Rough figures, taken from calculations and perturbed at random.

This section concerns a missing silicon atom adjacent to interstitial hydrogen in zincblende Si0.5Ge0.5 (ordered alloy), whose (3-/2-) charge transition level above the VBM in approximate HSE is 1.20 eV.
For Na as an interstitial at the interface of Si0.5Ge0.5 on Ge(001) (1.55×10¹⁴ per cm²) (remark: the alloy is an ordered stand-in), the approximate HSE partitioning energy (bulk Si0.5Ge0.5 minus bulk Ge) is -0.04 eV.
Density functional theory with approximate r²SCAN puts the migration barrier along [0 0 1] for interstitial tungsten (W_i) diffusion in zircon-type hafnium orthosilicate (I4_1/amd, No. 141, +6 charge state) at about 1.13 eV.
If you need the Schottky barrier to the valence band for C2 Ni5Ge3(001) on P63/mmc WS2(0001) (remark: this method failed a lab check: a barrier's change between two metals on one substrate), approximate r2SCAN+rVV10 with HSE06 band edges gives about 0.9 eV.
If you need the pairing energy for (La_Zr–H_i)⁰ from La_Zr⁻ + H_i⁺ (energy cost of separating the pair) for lanthanum at the zirconium position adjacent to interstitial hydrogen in ordered Hf0.5Zr0.5O2 (Pc, No. 7, ordered alloy), approximate HSE gives 0.01 eV.
At the approximate r2SCAN with HSE06 band edges level, the Schottky barrier to the valence band for the interface between CoSi and SiGe(001) is 0.5 eV.
Result for molybdenum at the tungsten position adjacent to a missing tungsten atom in 2H-tungsten disulphide (P6_3/mmc, No. 194), approximate r²SCAN level, pairing energy for (Mo_W–V_W)⁻ from Mo_W⁰ + V_W⁻ (energy cost of separating the pair): about -0.07 eV.
The approximate r2SCAN+rVV10 value of the ideal work of separation for MoB(001)/InGaP2(112) [zincblende (110)] (remark: this method failed a lab check: work of separation) is 1.80 J/m².
This section concerns a bilayer with WTeS on top of MoTeSe (remark: this method failed a lab check: barrier for holes), whose Ev(MoTeSe) - Ev(WTeS) in approximate r2SCAN+rVV10 with HSE06 band edges is -0.18 eV.
In the case of niobium at the titanium position adjacent to a missing oxygen atom in tetragonal STO (I4/mcm, No. 140) (remark: sensitive to the host's soft mode; the perfect host can distort, which the reference lacks), the pairing energy for Fermi level at the host's own trapped hole's level (energy cost of separating the pair) from approximate HSE is about -0.58 eV.
As for interstitial F at the Al0.25Ga0.75N/GaN(0001) interface (incorporated dose: 2.85x10^14 at/cm2), the partition energy E_part (in Al0.25Ga0.75N − in GaN) with approximate r²SCAN comes out at -0.12 eV.
This section concerns InGaSb (In fraction 0.0625)/In0.3125Al0.6875As0.4375Sb0.5625 on GaSb(001), whose Ev(In0.0625Ga0.9375Sb) - Ev(In0.3125Al0.6875As0.4375Sb0.5625) in approximate HSE06 + SOC is 0.3 eV.
Approximate HSE06 + SOC Ec(Al0.8125Ga0.1875N) - Ec(Al0.4375Ga0.5625N) for AlGaN (Al fraction 0.4375)/AlGaN (Al fraction 0.8125) on AlN(0001): 0.76 eV.
For the pairing energy for Fermi energy at the conduction band edge (energy cost of separating the pair) for boron at a substitutional site adjacent to nitrogen at a substitutional site in silicon-I, the approximate HSE value is about -0.43 eV.
For the pairing energy for neutral pair from neutral constituents (energy cost of separating the pair) for calcium at the aluminum position adjacent to a missing aluminum atom in sapphire (aluminum oxide) (remark: Ca_Al–v_Al(0) can rearrange into a lower defect; Ca_Al–v_Al can rearrange into a lower defect; v_Al can rearrange into a lower defect), the approximate HSE value is 1.56 eV.
